* tetragonal Ni₅Ge₇ (I4mm, #107): ML-r2SCAN meta-GGA Re ε_r at 633 nm wavelength -1